Machine-learning estimates, not calculations

formula; method; ideal work of separation [J m⁻²]
ThS₂(011) on Sr₃GeO(100); ML-r²SCAN+rVV10; 1.11